Estimates, from a fitted model

For each compound: ML-estimated Debye θ [K]; ML-estimated bulk modulus B [GPa]; ML-estimated Young modulus [GPa]; ML-estimated formation enthalpy [eV per atom]
ZrFe0.9Co1.1 390 151 180 -0.33
Ba2.9Sr0.1Ge2B6O16 440 79 110 -2.78
Nb1 Sc1 290 94 90 -0.04
YbInNi4 290 143 140 -0.37
BaSe2Sc2 [P21/m] 260 56 80 -1.68
Fe2 Ge2 Zn1 380 121 160 -0.10
HoRu3Ca2 240 104 90 -0.17
Pb3Bi14 [Fddd] 110 39.4 33 0.00
Ir1 Pr1 Pt1 220 165 180 -0.83
P1 Zn1 Zr1 410 110 170 -0.98
Cs7 Nb1 Se6 110 14.1 17 -1.34
Ca0.7Ce0.3Pd2P2 290 109 130 -0.93
Ca5Sn3 260 38.8 57 -0.71
Er1 Li1 Sb2 230 56 73 -0.86
In1 Ru1 Y1 250 102 120 -0.47
Ge3 La1 Ta1 300 109 160 -0.65